# Values estimated by a neural network for known or invented materials (not first-principles results)

crystal	space group	case	functional	result
Cs9Rb3Ta4Se16	Pnma, #62	(201)-oriented surface, from the bulk band edges	ML-hybrid DFT (HSE06)	electron affinity 1.74 eV
Sr2Pd6GeSi	C2/m, #12	-	ML-DFT (r2SCAN)	interband ε2 (2 eV) 16.8